Output of a DFT surrogate for materials that may not exist.

According to ML-DFT (r2SCAN), Cr1 Mn7 Nb5 Ru4 Sn1 [P-3m1] has a min. plasma freq. of 1.58 eV.